Machine-learning estimates, not calculations

Calculations on tetragonal HfO$_{2}$(101) covered by rhombohedral SbI$_{3}$(0001) with surrogate r2SCAN+rVV10 yield a work of separation of 0.34 J/m².

With surrogate r2SCAN+rVV10, we obtain for cubic SrPd$_{2}$(111) covered by hexagonal Re(0001) a work of separation of 2.64 J/m².

With surrogate r2SCAN+rVV10, we obtain for P-3m1 Ag2F(01-11) on R-3m CuGaO2(01-12) (remark: this method failed a lab check: work of separation) a work of separation of 1.51 J/m².

With surrogate r2SCAN+rVV10, we obtain for P63/mmc Ti2InN(0001) on Pm-3m ScPt3(111) a work of separation of 4.96 J/m².